Estimates, from a fitted model

ML-estimated band gap energy [electron volts]
Sm7AlP2O17 | 5.7
Mo0.82W0.18S0.15Se1.85 | 1.6
HgRh2Se4 (Fd-3m) | 0.70
CuGaTe1.84S0.16 | 1.3
Y4Si3O12 | 7.1
GaAgTeO (#122) | 1.4
BaFeV2O7 | 1.7
Mo0.69Re0.31O1.13Se0.87 | 0.77
Tl2Ge3(SbS5)2 | 2.2
BaMg2As2 (#139) | 1.5
Hg3SeS2 | 0.67
InCuSe0.88S1.12 | 1.2
Cu0.5Ge0.6Si0.4Pb1.75S4 | 1.7
LaRbS6Sn2 | 1.9
SbAuS2O7 | 3.0
K2SbAgSe3 | 1.7
CaZrO0.1S2.9 | 2.2
Tl2Hg3(SiO4)2 | 3.1
As2Se0.7S2.3 | 2.2
KCeSe3 | 1.6
InP0.53Sb0.47 | 0.59
K0.97Li0.03TcO4 | 3.5
BaGaAsO | 1.4
KCaCl3 | 7.6